RhCa₂Si (#11) by ML-r²SCAN → formation energy -0.63 eV per atom
Cu3Au-type VIr₃(111)/orthorhombic AlGaN₂(010) [wurtzite (10-10)] interface by ML-r2SCAN+rVV10 with HSE06 band edges (remark: this method failed a lab check) → electron barrier 2.16 eV
VHf₈Te₇Po₃₂ (#12) by ML-vdW-DF-cx → formation energy -0.28 eV per atom
Fe₈V₇Ti₃SiGe₂ (#12) by ML-r²SCAN → bulk modulus 158 GPa
ZrCu5 on AlGaN2(000-1) by ML-r²SCAN → interface energy 0.67 J/m²
BaAgScSe3 (P21/m), Mg on Sc's site by ML-HSE06 (remark: further charges may be stable) → transition level above valence band (0/-1) 0.03 eV
YPd5P2 (P3m1) by ML-r²SCAN → formation energy -0.81 eV per atom
HZn₄Ag₃ (#51) by ML-r²SCAN → plasma frequency 7.07 eV
GaPdNi₄ (1 1 2) surface (#123) by ML-r²SCAN → surface energy 1.76 J/m²
SiAs glass (atomic ratio Si:As = 87:13) by ML-r²SCAN (remark: a learned potential made the glass) → static dielectric constant 14.0
monolayer PtS2 on AuAl2(111) by ML-r2SCAN+rVV10 → unrelaxed work of separation 1.14 J/m²
AlPO₄ (aluminum phosphate) (#152), In_Al, growth conditions giving the lowest defect formation energy by ML-r2SCAN with HSE06 band edges (remark: further charges may be stable) → formation energy with Fermi level in mid gap 1.00 eV
junction between AgNbO₃ and KTaO₃, strained to LaLuO₃ (001) by an ML model of a dielectric-dependent hybrid + SOC (remark: this method failed a lab check) → hole barrier from the first layer into the second 0.60 eV
ZnPtAsO6 (P-31c) by ML-r²SCAN (remark: without LO-TO splitting) → highest zone-center phonon frequency 697 cm⁻¹
VPt₃ contact to O-terminated diamond(110) by ML-r2SCAN with HSE06 band edges (remark: this method failed a lab check) → electron barrier 3.45 eV
Ge₂Sb₄Mo₃Pb₂O₁₈ (#156) by ML-GW (G₀W₀@r2SCAN) → estimated band gap 3.28 eV
CuAcS (#62) by ML-r²SCAN → formation energy -1.44 eV per atom
Ge₇Se₈ (#38) by ML-r²SCAN → shear modulus 15.1 GPa
AgVYSi₂ (#119) by ML-r²SCAN → plasma frequency 2.19 eV
Al(001)/Pd₂Si(0001) (Fe2P structure) stack by ML-r2SCAN+rVV10 (remark: this method failed a lab check) → work of separation 2.78 J/m²
CuTiTaO5 (Pnma) by ML-r²SCAN → bulk modulus 98 GPa
In₂MnZr₆ (#189) by ML-r²SCAN → formation energy -0.22 eV per atom
amorphous Si44H29N27 at 2.060 g/cm³ by ML-r2SCAN+rVV10 (remark: a learned potential made the glass) → formation energy -0.43 eV/atom
BiGa₂Al₂SbO₁₀ (#11), Mn_Ga by ML-HSE06 (remark: further charges may be stable) → transition level above valence band (0/-1) 2.38 eV